A fitted model's guesses for possibly hypothetical materials

| formula | symmetry | theory | cohesion energy [eV per atom] |
|---|---|---|---|
| tetragonal AlIr₄Ge₆ | I4̄2m | ML-DFT-r2SCAN | 5.33 |
| (SeF3)(BF4) | Cmc21 | ML-r2SCAN+rVV10 | 4.07 |
| tetragonal LaFe₄Ag₄ | I4/m | ML-DFT-r2SCAN | 3.58 |
| hexagonal MgPtPd | P6₃/mmc | ML-DFT-r2SCAN | 4.38 |
| ZnIn4Cu2Sb3As3 | P2221 | ML-r2SCAN+rVV10 | 3.10 |
| monoclinic Y₄Pt₅Sc | C2/m | ML-DFT-r2SCAN | 6.15 |
| TlV3Br6 | P1 | ML-r2SCAN+rVV10 | 3.68 |
| KCdBr3 | R-3 | ML-DFT-r2SCAN | 2.63 |
| rhombohedral GaCu₃Sn₁₈Au₁₈ | R3m | ML-DFT-r2SCAN | 3.44 |
| trigonal Ba₈Mn₄CuPdRh₂ | P3m1 | ML-r2SCAN+rVV10 | 3.39 |
| Nd6Fe2Si3N9 | P21/m | ML-DFT-r2SCAN | 5.96 |
| orthorhombic BiNb₂O₇ | Imm2 | ML-r2SCAN+rVV10 | 5.96 |